Machine-learning estimates, not calculations

crystal & symmetry & system & theory & remark & result \\
\hline
zinc-blende ZnS & - & complex of substitutional Mg on the Zn sublattice and Zr at a Zn site & ML-estimated HSE06 & shallow levels aren't counted & transition level below conduction band (+2/0) 1.09 eV \\
h-BN & P63/mmc & Al replacing a B atom next to Sc on the B site & ML-estimated HSE06 & shallow levels aren't counted & charge transition level (-1/-2) below the conduction band minimum 0.69 eV \\
tetragonal GeO2 & - & Li atom at an interstitial site beside an O vacancy & ML-HSE06 & shallow levels aren't counted & +3/+1 thermodynamic level below the CBM 1.73 eV \\
HfZrO4 & Pc & nearest-neighbour pair of an interstitial H atom and the As-on-Zr substitution, an ordered alloy & estimated HSE06 & shallow levels aren't counted & E_C − ε(+2/0) 2.39 eV \\